The ML-estimated band gap characteristic of Na<sub>0.6</sub>K<sub>0.4</sub>Ag<sub>2</sub>PS<sub>4</sub> is 3.03 electron-volts.
The ML-estimated band gap E_g of Cs<sub>2</sub>AgTbBr<sub>3.5</sub>I<sub>2.5</sub> is 3.3 eV.
Right, the ML-estimated highest phonon frequency of Li<sub>3</sub>I<sub>2</sub>Cl<sub>9</sub> is 46.0 meV.
The ML-estimated enthalpy of formation exhibited by HgHF [P4/nmm] is -0.77 eV/atom.
The ML-estimated volume per atom of MnH7C2VO8 is on the order of 9.4 Å³ per atom.
yeah MgGeP2 has an ML-estimated thermal conductivity of 17.9 W/(m K)
Subject: BaCoClO<sub>2</sub> (C2/m) ML-estimated band gap
Hi, the value is 2.81 eV.
Parameter used for SmGe2Os2 — ML-estimated Debye temperature Θ_D: 305 kelvin
yeah Si<sub>2</sub>SeS<sub>3</sub> has an ML-estimated band gap E_g of 3.18 eV
Panel (b): TlAuF<sub>4</sub>, room-temperature ML-estimated refractive index 1.74.
# ML-estimated Debye temperature of CrCl<sub>6</sub>: 181 K
F's room-temperature ML-estimated elastic constant c12 is 3.9 gigapascals.